Estimates, from a fitted model

Each compound, then its ML-estimated formation enthalpy [eV/atom]
CrFeH2O5 is -1.50
thallium iron sulfide Tl$_{6}$FeS$_{4}$ is -0.39
SiAg$_{8}$Se$_{6}$ is -0.23
nickel boride NiB$_{3}$ is -0.13
titanium bromide TiBr$_{5}$ is -1.15
lutetium selenide Lu$_{2}$Se$_{3}$ is -2.02
CuHClS is -0.43
Cd0.65Ho0.32F2.35 is -3.14
intermetallic Co$_{2}$ScAu is -0.38
molybdenum carbide Mo$_{3}$C is -0.10
intermetallic GdIr is -0.70
PtI2 (Pnma) is -0.16
La0.5Yb0.5H3 (Fm-3m) is -0.59
Hg$_{3}$O$_{2}$N$_{4}$Br$_{2}$ is -0.14
intermetallic ScMg$_{4}$ is -0.07
Ba4Cr4NiO14 is -2.50